## LaCo3CuC (P6/mmm, hexagonal)
ML-DFT (r2SCAN) results
plasma frequency ωp: 2.19 eV